Surrogate-model predictions

| Crystal | Case | Method | Remark | Transition level ε(5+/3+) measured from the VBM [eV] |
|---|---|---|---|---|
| monoclinic HfO2 | complex of Ta substituting for Hf and Se substituting for O | estimated DFT-HSE06 | shallow levels aren't counted | 0.94 |